Estimates, from a fitted model

# ML-estimated bandgap [electronvolts]; ML-estimated volume per atom [Å³/atom]; ML-estimated enthalpy of formation from the elements [eV/atom]; ML-estimated bulk modulus [gigapascals]; ML-estimated heat conductivity [W/(m K)]
Ba2AgSbO4 2.84, 19.3, -2.09, 55, 1.53
NaScFeO3 2.34, 11.4, -2.57, 126, 3.41
Al0.05Cd0.95O 2.73, 13.2, -1.43, 143, 5.6
Ag2ZnGe0.32Si0.68S4 2.90, 21, -0.58, 66, 0.482
Li2SnS4Pb 1.97, 22, -0.90, 41.3, 1.27
Ca2La2Cu2S2O5 2.32, 15.8, -2.60, 91, 2.27
Ba1.3Sr0.7ZnWO6 3.60, 13.2, -2.72, 133, 2.20
Ca5ScVPt3O15 1.92, 12.1, -2.40, 144, 2.35
Sr0.85Ca0.15MoO4 4.37, 14.2, -2.67, 70, 3.22
Y2GeCl2 [R-3m] 0.75, 26, -1.92, 36.3, 2.27
YTeBO2 2.80, 20, -2.59, 42.8, 4.38
Ba2Hg2Bi2S 0.27, 32, -0.89, 33.0, 1.88
CdGeAs1.92Sb0.08 0.54, 25, -0.12, 68, 3.79
Ba2TaGaO6 4.32, 13.2, -3.10, 164, 4.15
EuMo3(OCl3)2 1.62, 21, -1.72, 35.8, 1.46
GdCl0.2Br0.8O 5.54, 19.6, -3.28, 55, 2.22
C9H2Cl1.94Br0.06O2S2 [P-1] 2.08, 14.4, -0.02, 11.6, 3.19
Lu2Se3 (lutetium(III) selenide) 2.41, 27, -2.02, 55, 3.08
Eu2H3I 2.03, 19.5, -1.05, 28.4, 2.53
Cd1.88Cu0.12O 1.13, 17.0, -0.78, 85, 1.79
In0.99Sb1.01Se0.003 0.20, 34, -0.16, 46.9, 12.5
Fe0.03H8C2.97N2O 4.77, 8.9, -0.27, 10.8, 2.37
Ag2Fe0.94Mn0.06KO8V2 1.77, 13.5, -1.84, 89, 1.35
CeB0.0008N0.0034O2 3.27, 13.2, -3.79, 210, 11.1
Sr0.3Ca0.7AgP 0.85, 21, -0.81, 68, 1.68
Fe5I2O4 2.29, 17.2, -1.17, 49.1, 3.52
In0.98Ga0.02Ag1.75Sb5.75Se11 0.96, 26, -0.27, 34.5, 0.54
Ba0.4Hg0.6O 2.81, 20, -1.55, 48.4, 2.27
Tl0.7Li0.3NiVO4 2.02, 13.0, -1.88, 71, 2.03
BaSbFeS4 1.18, 25, -1.06, 32.2, 0.98
CsMgAsSe3 [P2_1/c] 1.94, 31, -0.97, 17.3, 0.61
B1.88O0.12 2.03, 7.4, -0.34, 201, 46.9